These notes report only estimates from a machine-learned model of what the named methods would give, not calculations or measurements. Some random noise has been added.

We consider a pair made of silver in an interstitial position and manganese substituting for hafnium in monoclinic hafnium oxide (P2₁/c, No. 14), for which the ML-HSE06 complex binding energy for neutral pair from neutral constituents (> 0 is attractive) is 5.24 eV.
The ML-HSE06 number for the pair binding energy for neutral pair from neutral constituents (energy cost of separating the pair) of the complex formed by a sodium interstitial defect and a bismuth-on-oxygen substitution in rhombohedral lanthanum aluminium oxide is about 3.53 eV.
ML-HSE06 complex binding energy for neutral pair from neutral constituents (isolated defects minus complex) for a defect pair of lithium replacing tin and a vacancy on the tin sublattice in α-SnO (P4/nmm): 0.3 eV.
The binding energy of the complex (neutral pair from neutral constituents, energy released on pairing) obtained with ML-HSE06 for a nickel–tungsten defect pair (NiHf–WHf) in o-HfO2 (Pca2_1) is 1.73 eV.
The ML-HSE06 data give the binding energy Eb for neutral pair from neutral constituents (> 0 is attractive) for interstitial Ag next to interstitial Pd in theta-Al2O3 (C2/m) as about 0.0 eV.
The ML-HSE06 number for the complex binding energy for neutral defects (energy released on pairing) of a pair made of substitutional hydrogen on the oxygen site and substitutional antimony on the indium site (H_{O}–Sb_{In}) in InGaZnO4 (indium gallium zinc oxide) (P2/m, ordered alloy structure) is 0.7 eV.
Going by ML-HSE06, the binding energy of the complex (neutral defects, isolated defects minus complex) for In on Zr's site next to interstitial Ni in monoclinic ZrO2 (P21/c) should be 4.5 eV.
For interstitial N next to interstitial Ti in monoclinic HfO2 (P21/c), the association energy (positive = bound) for neutral defects at the ML-HSE06 level of theory is about 4.97 eV.
